# Approximate values from a learned model for possibly hypothetical materials

monoclinic InGeP4Se4 (Cm) was studied in ML-r²SCAN, where its incompressibility equals 18.2 GPa.
orthorhombic calcium selenogallate (P212121) was studied in ML-r2SCAN+rVV10, where its incompressibility equals 38.8 GPa.